Estimates for ideal, clean interfaces

Compound; Theory; Remark; W_sep [J/m^2]
ZrIr3(100) [Pm-3m]/NaTmS2(10-14) [R-3m] junction; estimated r2SCAN+rVV10; this method failed a lab check: work of separation; 2.41
P(010) [Cmce]/YScO3(100) [Pnma] junction; estimated r2SCAN+rVV10; -; 0.47
CoPt(101) [P4/mmm]/TaP(103) [I41md] junction; estimated r2SCAN+rVV10; -; 3.13
Al(111) in contact with Ta-terminated Ta2N(0001) (ε-Fe2N type); estimated r2SCAN+rVV10; this method has passed no lab check, and failed one on pairs that react; 4.35
BaWO4(001) [I41/a]/FeP2(101) [Pnnm] junction; estimated r2SCAN+rVV10; -; 0.78
PdTe(10-10) [P63/mmc]/ZnCN2(100) [I-42d] junction; estimated r2SCAN+rVV10; this method failed a lab check: work of separation; 0.37
CuAu(110) [P4/mmm]/YSF(10-10) [P63/mmc] junction; estimated r2SCAN+rVV10; this method failed a lab check: work of separation; 0.68
Fe(110) on TaN(10−11) (ε-TaN structure); estimated r2SCAN+rVV10; this method has passed no lab check, and failed one on pairs that react; 3.74